Estimates, from a fitted model

# ML-estimated melting temperature T_m [K]; ML-estimated bulk modulus B [GPa]
Hf2ZrCl12: 690 12.6
SrLi2Mg(PO4)2: 1463 88
Er2CrO4: 2240 148
PtBr4: 510 16.3
Rb3Gd4Ag3S9: 1433 46.7
Lu2Au: 1673 85
CdGaCl4 (P-42c): 547 15.5
Cs2HgSnTe4: 900 14.6